According to ML-r2SCAN+rVV10, rhombohedral LiIn₄SnSe₈ [R3m] has an E_coh (SOC) of 3.2 eV per atom. At the ML-r2SCAN level, trigonal ZrNiPdAl [P3̄m1] shows an E_coh (SOC) of 5.2 eV per atom. At the ML-r2SCAN level, PdAu4Rh3 [I4/mmm] shows an E_coh (SOC) of 4.2 eV per atom. According to ML-r2SCAN+rVV10, MgZnAs2 [P21/c] has an E_coh (SOC) of 2.8 eV per atom. At the ML-r2SCAN level, Mg2In5Ga5 [Amm2] shows an E_coh (SOC) of 2.3 eV per atom. According to ML-r2SCAN+rVV10, monoclinic Sr₄SbAsBr₂ [P2/m] has an E_coh (SOC) of 3.8 eV per atom. According to ML-r2SCAN, MgTa2Ru5Si2 [P4/mbm] has an E_coh (SOC) of 6.2 eV per atom. At the ML-r2SCAN level, monoclinic ZrNbMn₂B₈ [P2/m] shows an E_coh (SOC) of 6.3 eV per atom. According to ML-r2SCAN, triclinic Zn₂₆IrC₃ [P1̄] has an E_coh (SOC) of 2.2 eV per atom. At the ML-r2SCAN+rVV10 level, rhombohedral Sn₃N₄ [R3̄m] shows an E_coh (SOC) of 4.1 eV per atom. At the ML-r2SCAN level, trigonal Nb₃TiIn₂C₂ [P3m1] shows an E_coh (SOC) of 6.0 eV per atom. At the ML-r2SCAN level, monoclinic W₅Ir₂B₁₄ [P2₁/m] shows an E_coh (SOC) of 6.8 eV per atom. According to ML-r2SCAN+rVV10, Ba2PdS3 [Immm] has an E_coh (SOC) of 4.7 eV per atom. According to ML-r2SCAN, cubic ZrTa₃W₄ [Im3̄m] has an E_coh (SOC) of 7.3 eV per atom. According to ML-r2SCAN, monoclinic W₃Al₂Si₄ [C2] has an E_coh (SOC) of 5.6 eV per atom. According to ML-r2SCAN, AlPt2Cu5 [I4/mmm] has an E_coh (SOC) of 4.5 eV per atom.